Properties predicted by machine learning (not simulated directly).

amorphous Si54Al22Ti21Sr3 oxide | an ML model of a learned potential | specific mass: 2.6 g cm⁻³
Ta2FeNiB2 in Pmn21 | ML-DFT-r2SCAN | shear elastic modulus: 182 GPa
Zr5TiN6 in C2/m, Zr and Ti on each other's sites, charge: 0 | ML-DFT-r2SCAN | energy required to interchange two atoms on nearby lattice sites: -0.1 eV
SnFe3(VO4)(SO4)(OH)6 in R3m, rhombohedral, T = 300 K | ML-r2SCAN+U | lattice thermal conductivity κ_pure of isotopically pure material: 4 W/m·K
Co15Ni5IrPt in P21, monoclinic | ML-DFT-r2SCAN | formation enthalpy: 0.0 eV/atom
BaNd12Al4Hg3S28 in P3 | ML-DFT-HSE06 | electronic part of the relative permittivity (εel): 6.3
fcc copper, dilute Al dopant | ML-DFT-r2SCAN | solution energy relative to the elemental solute: -0.8 eV
amorphous B47Sc35N18 | ML-DFT-r2SCAN (remark: a learned potential made the glass; the modulus is about 15% above a fully relaxed glass's) | Young's modulus of elasticity: 179 GPa
amorphous Ge34As23S43 | ML-r2SCAN+D3 (remark: a learned potential made the glass) | formation energy per atom: -0.1 eV/atom
copper(II) perrhenate in C2/m, monoclinic | ML-r2SCAN+U+rVV10 | effective mass of electrons: 14 m_0
Sc6As4O15 in P-1, triclinic | ML-DFT-r2SCAN | predicted bandgap: 3.5 eV
V(110) on CaZrO3(001) (orthorhombic perovskite structure) | ML-r2SCAN+rVV10 with HSE06 band edges | Schottky barrier height for electrons: 0.9 eV